Crystal; Functional; Specific interface energy γ_i [J/m2]
Ru on 3C-SiC(110); ML-DFT-r2SCAN; 2.31
Zr2Pd/AlGaN2(10-10); ML-DFT-r2SCAN; -0.58
HfGe2/CdSe(10-10); ML-DFT-r2SCAN; -0.26
WGe2/InP(110); ML-DFT-r2SCAN; 1.24
Fe3Si on Si(001), with segregated Ge; ML-DFT-r2SCAN; 2.13
ScPd3/AlN(10-10); ML-DFT-r2SCAN; 1.69
Li/ZnO(000-1); ML-DFT-r2SCAN; -6.68
V2Ga5/diamond(100); ML-DFT-r2SCAN; 4.01
Pt2Si/InAlAs2(001); ML-DFT-r2SCAN; 0.73
V/Ge(100); ML-DFT-r2SCAN; 0.36
ZrGa/ZnO(0001); ML-DFT-r2SCAN; -3.68
Os/AlAs(110); ML-DFT-r2SCAN; 1.95
RhBi/Ge(110); ML-DFT-r2SCAN; 0.12
ErS/AlN(000-1); ML-DFT-r2SCAN; 1.24
CaSi/O-terminated diamond(100); ML-DFT-r2SCAN; -4.26
RuGa on GaN(10-10); ML-DFT-r2SCAN; 1.66
Hf5Sn3/β-Ga2O3(100); ML-DFT-r2SCAN; -2.82
Zr2Pd on Si(111), with segregated Ge; ML-DFT-r2SCAN; -0.45
Nb3Sn/ZnO(000-1); ML-DFT-r2SCAN; -1.49
NbAu2 on SiGe(001); ML-DFT-r2SCAN; 0.96
Sn/c-BN(001); ML-DFT-r2SCAN; 4.62
YS/ZnO(000-1); ML-DFT-r2SCAN; -3.16
ScPt/ZnO(0001); ML-DFT-r2SCAN; -3.50
Ta2AlC/β-Ga2O3(010); ML-DFT-r2SCAN; -0.34
NbNi3/AlGaN2(10-10); ML-DFT-r2SCAN; 1.67
ZrSi on GaN(0001); ML-DFT-r2SCAN; 0.70
Ti3Cu4/AlGaN2(0001); ML-DFT-r2SCAN; -0.37
Rh2Sn/Si(111), with interfacial Sb; ML-DFT-r2SCAN; -0.58
NbAu2/InAlP2(001); ML-DFT-r2SCAN; 0.92
Au3In/InAs(100); ML-DFT-r2SCAN; 0.43
ScNi5 on Si(110); ML-DFT-r2SCAN; -1.08
Mg2Er/ZnS(001); ML-DFT-r2SCAN; -1.72